Estimates, from a fitted model

# ML-estimated thermal conductivity k [W/(m K)]; ML-estimated Debye temperature [K]; ML-estimated incompressibility [GPa]; ML-estimated highest phonon frequency [cm⁻¹]
SrFSnBiO3 1.29, 280, 69, 660
Si0.0414Al0.0046Pt0.945Sn0.009 [Fd-3m] 29.6, 220, 279, 260
SrAl2GeSe6 0.73, 230, 37.2, 400
NbCoS4 [C2/m] 5.3, 310, 54, 440
CsAgI2 [I4/mcm] 0.273, 99, 13.4, 120
Sc4Si5O16 9.3, 710, 175, 1100
Sn0.32Ca0.68S 1.62, 320, 54, 290
Al2Mn2O7 7.3, 740, 194, 780
Ga3As5S14 2.04, 220, 17.2, 430
SrTa2Cu3(HO5)2 2.52, 410, 111, 1700
CsBaBi [F-43m] 0.70, 110, 16.7, 100
Se0.88Te0.12 1.13, 160, 16.5, 230
Ga0.29P1.71Te0.15 4.17, 340, 37.1, 500
Rb9SbTe6 0.51, 120, 13.7, 160
Mg0.48Cd0.52Te 2.48, 170, 39.2, 250
Yb2Te3 1.16, 170, 48.1, 140
GaAgPtSe3 0.75, 190, 50.1, 260
TeSnSe4 0.88, 180, 30.6, 240
Sr(KO)2 3.04, 340, 46.6, 320
Ca1.008Mg0.9643Sr0.0197Fe0.005Mn0.003C2O6 5.4, 570, 98, 1500
KBiTe2 0.78, 170, 28.4, 130
CoMn(CO3)2 4.00, 520, 114, 1400
CsKSi3O7 1.56, 390, 44.1, 1200
Li4ZrAgF9 1.11, 380, 57, 630